Output of a DFT surrogate for materials that may not exist (not calculations)

We ran an ML model of a dielectric-dependent hybrid + spin-orbit coupling on a KNb₀.₂₅Ta₀.₇₅O₃/NaSbO₃ heterostructure on LSAT(001) (remark: this method failed a lab check) and found that its hole barrier from the first layer into the second is 0.73 eV.
We ran an ML model of a dielectric-dependent hybrid + spin-orbit coupling on a β-Ga₁.₂₅Al₀.₇₅O₃/β-Ga₁.₇₅In₀.₂₅O₃ heterostructure on β-Al₀.₅Ga₁.₅O₃(−201) (remark: this method failed a lab check) and found that its hole barrier from the first layer into the second is -0.29 eV.